Within ML-r2SCAN+rVV10 with HSE06 band edges, Fe on Ga's site in Ga2Te3 (Cc) (remark: further charges may be stable) is found to have a (−/0) level relative to the valence band maximum of 0.42 eV. Sr3Mg2Cu2As4 (P-3m1) (at 300 K) was studied in ML-r2SCAN+rVV10, where its κ_lat without phonon-isotope scattering equals 4.4 W m⁻¹ K⁻¹. the a-La0.6Zr0.4O1.7–4H-SiC interface was studied in ML-r2SCAN with hybrid band edges (remark: a learned potential made the glass; this method failed a lab check), where its electron tunneling barrier equals 0.32 eV. the calcium magnesium tin selenide Ca2MgSnSe5 (Cmc2_1) was studied in ML-r2SCAN+rVV10, where its m_e* equals 0.258 m₀. A (100)-oriented surface of ZnGeAsP (I2_12_12_1) (from the bulk band edges) was studied in ML-r2SCAN meta-GGA, where its ionization potential equals 5.26 eV. the calcium cobalt manganese oxide CaCo2Mn2O8 (Imm2) was studied in ML-r2SCAN+U, where its shear modulus equals 58 GPa. Within ML-r2SCAN meta-GGA, Zr3Pd5 intermetallic (P4/mmm) is found to have an estimated VBM–CBM gap of 0.00 eV. Sn15Ir6Rh9W10 intermetallic (C222_1) was studied in ML-r2SCAN meta-GGA, where its estimated VBM–CBM gap equals 0.00 eV. Within ML-r2SCAN meta-GGA, a largely disordered IrPt/a-Al2O3 gate stack, interfacial oxygen 4.5 nm⁻² (remark: a learned potential made the glass) is found to have an unrelaxed W_sep of 1.62 J m-2. a PbHfxSn1−xO3 (x = 0.75)/BaZrxHf1−xO3 (x = 0.75) heterostructure, pseudomorphic on BiIn0.5Y0.5O3(001) was studied in an ML model of a dielectric-dependent hybrid with spin–orbit coupling (remark: this method failed a lab check), where its ΔE_v (PbHf0.75Sn0.25O3 relative to BaZr0.75Hf0.25O3) equals 0.95 eV. Within ML-r2SCAN+U, BaCaTl2Sn4F18 (P1) is found to have an E_f of -2.91 eV per atom. Within ML-r2SCAN+U and HSE06, GaAsO4 (Imma) is found to have a clamped-ion dielectric permittivity ε(∞) of 3.29.